Within ML-r²SCAN, a neutral S vacancy (V_S) in CdGa4As4S [R3m, No. 160] (under sulfur-rich conditions) is found to have an E_form of 2.71 eV.